Surrogate-model predictions

wurtzite AlN (P63mc), C on N's site next to Te on N's site by ML-predicted hybrid DFT (HSE06) → E_bind (energy cost of separating the pair) for neutral defects 4.41 eV
beta-Si3N4, Sn_Si–Si_i complex by surrogate hybrid DFT (HSE06) → E_bind (energy cost of separating the pair) for Sn_Si′′ + Si_i× → (Sn_Si-Si_i)′′ 1.8 eV
4H-SiC, As_Si–Sn_C complex by ML-predicted hybrid DFT (HSE06) → E_bind (energy cost of separating the pair) for As_Si• + Sn_C• → (As_Si-Sn_C)•• -0.27 eV
ordered Hf0.5Zr0.5O2 (Pc), F_O–Li_Hf complex, ordered alloy phase by ML-hybrid DFT (HSE06) → E_bind (energy cost of separating the pair) for neutral defects 4.96 eV
cubic BAs, Be_B–N_As complex by surrogate hybrid DFT (HSE06) → E_bind (energy cost of separating the pair) for Be_B′ + N_As× → (Be_B-N_As)′ 0.97 eV
α-Al2O3, Na_Al–Re_Al complex by ML-estimated hybrid DFT (HSE06) → E_bind (energy cost of separating the pair) for E_F at midgap 1.15 eV
monoclinic HfO2 (P21/c), Br on O's site next to Fe on Hf's site by ML-estimated hybrid DFT (HSE06) → E_bind (energy cost of separating the pair) for Br_O• + Fe_Hf× → (Br_O-Fe_Hf)• 1.17 eV
zinc-blende Si0.5Ge0.5 (F-43m), P_Si–Y_Si complex, ordered alloy phase by surrogate hybrid DFT (HSE06) → E_bind (energy cost of separating the pair) for P_Si• + Y_Si× → (P_Si-Y_Si)• 0.23 eV
2H-MoS2 (P63/mmc), Fe_Mo–Sn_Mo complex by ML-predicted hybrid DFT (HSE06) → E_bind (energy cost of separating the pair) for neutral defects -0.07 eV
GaN, F_i–K_i complex by surrogate hybrid DFT (HSE06) → E_bind (energy cost of separating the pair) for F_i′ + K_i• → (F_i-K_i)× 0.87 eV
Si2N2O (Cmc21), B on Si's site next to interstitial F by ML-estimated hybrid DFT (HSE06) → E_bind (energy cost of separating the pair) for B_Si× + F_i• → (B_Si-F_i)• 1.45 eV
hexagonal BN, B_N–K_B complex by ML-predicted hybrid DFT (HSE06) → E_bind (energy cost of separating the pair) for B_N• + K_B•• → (B_N-K_B)••• 4.53 eV
argutite (GeO2), N_O–Ta_Ge complex by ML-predicted hybrid DFT (HSE06) → E_bind (energy cost of separating the pair) for E_F at the VBM -1.19 eV
bixbyite In2O3 (Ia-3), Mn on In's site next to a vacancy of In by surrogate hybrid DFT (HSE06) → E_bind (energy cost of separating the pair) for Fermi level at the host's own trapped hole's level -0.32 eV
InP, Zn_In–Ni_i complex by ML-predicted hybrid DFT (HSE06) → E_bind (energy cost of separating the pair) for neutral defects 1.03 eV
beta-Ga2O3 (C2/m), interstitial C next to interstitial Li by estimated hybrid DFT (HSE06) → E_bind (energy cost of separating the pair) for C_i• + Li_i• → (C_i-Li_i)•• -0.24 eV